Machine-learning estimates, not calculations

Task: estimate the ML-predicted r2SCAN+rVV10 result for a cubic BaMoO3(100)/tetragonal LuPO4(110) stack (remark: this method failed a lab check: work of separation).
Answer: work of separation (WoS) 0.9 J/m2

Task: estimate the ML-predicted r2SCAN+rVV10 result for a tetragonal Ti4O5(001)/L-Mg2NF(001) stack (remark: this method failed a lab check: work of separation).
Answer: work of separation (WoS) 2.2 J/m2

Q: What does ML-predicted r2SCAN+rVV10 give for P4mm BaTiO3(110) on F-43m GaP(100)?
A: The work of separation (WoS) is 1.2 J/m2.

Q: What does ML-predicted r2SCAN+rVV10 give for a tetragonal PdS(110)/orthorhombic BaH2(011) stack?
A: The work of separation (WoS) is 1.6 J/m2.

Q: What does ML-predicted r2SCAN+rVV10 give for an orthorhombic HfSi(210)/tetragonal NiSi3P4(100) stack (remark: this method failed a lab check: work of separation)?
A: The work of separation (WoS) is 2 J/m2.

Q: What does ML-predicted r2SCAN+rVV10 give for an orthorhombic ZrGe2(010)/antiperovskite Ti3AlN(110) stack?
A: The work of separation (WoS) is 3.9 J/m2.

Task: estimate the ML-predicted r2SCAN+rVV10 result for a tetragonal CuAl2(211)/chalcopyrite CuBS2(101) stack (remark: this method failed a lab check: work of separation).
Answer: work of separation (WoS) 1.8 J/m2

Task: estimate the ML-predicted r2SCAN+rVV10 result for a SnSe(100) [Pnma]/rhombohedral GaF3(0001) stack.
Answer: work of separation (WoS) 0.3 J/m2

Q: What does ML-predicted r2SCAN+rVV10 give for NaF(110) covered by Cu(001) (remark: this method failed a lab check: a work of adhesion's change between two substrates)?
A: The interfacial cleavage energy is 0.6 J/m2.

Task: estimate the ML-predicted r2SCAN+rVV10 result for a cubic C(100)/tetragonal Bi2O2Te(103) stack.
Answer: work of separation (WoS) 2.1 J/m2

Task: estimate the ML-predicted r2SCAN+rVV10 result for RuO2(110) covered by Au(001) (remark: this method has passed no lab check, and failed one on pairs that react).
Answer: interfacial cleavage energy 1.4 J/m2

Q: What does ML-predicted r2SCAN+rVV10 give for an orthorhombic W2C(010)/hexagonal NbB2(0001) stack?
A: The work of separation (WoS) is 5.5 J/m2.

Q: What does ML-predicted r2SCAN+rVV10 give for a fcc Pt(100)/cubic Bi4Si3O12(100) stack (remark: this method failed a lab check: work of separation)?
A: The work of separation (WoS) is 1.5 J/m2.

Q: What does ML-predicted r2SCAN+rVV10 give for ZnTiO3(10−14) covered by Cu(111) (remark: this method failed a lab check: a work of adhesion's change between two substrates)?
A: The interfacial cleavage energy is 1.1 J/m2.

Task: estimate the ML-predicted r2SCAN+rVV10 result for P63/mmc V2GaC(0001) on F-43m ZnS(111)B (remark: this method failed a lab check: work of separation).
Answer: work of separation (WoS) 3 J/m2

Q: What does ML-predicted r2SCAN+rVV10 give for I4/mmm CsAuCl3(112) on Cmcm DyCl3(021)?
A: The work of separation (WoS) is 0.2 J/m2.